Approximate values from a learned model for possibly hypothetical materials:

crystal	space group	case	theory	result
Cu2GaBSe4	I-4	-	ML-r²SCAN	ε∞ (r2SCAN) 9.0
Cd3Mn3Al2 (110) surface	P4/mmm	-	ML-r²SCAN	WF 4.17 eV
Ca3In2As4	Pnnm	-	ML-r²SCAN+rVV10	K0 50.8 GPa
Pmc2_1 AlInN2 (110) [wurtzite (10-10)]/F-43m LiZnN (100) heterojunction	-	-	ML-r²SCAN+rVV10 with HSE06 band edges	valence-band offset (film minus the substrate) -1.19 eV
Ni2Te4Br (010) surface	Cmcm	-	ML-r²SCAN+rVV10	WF 5.12 eV
Cs2HfSe3	P21/c	temperature: 300	ML-r²SCAN+rVV10	isotopically pure average lattice thermal conductivity at room temperature (r2SCAN, BTE) 0.37 W m⁻¹ K⁻¹
Ca2Gd2O5	Pbam	-	ML-HSE	predicted band-gap energy 4.81 eV
BaPr2ZnS5	Pnma	-	ML-r²SCAN	shear elastic modulus 33.0 GPa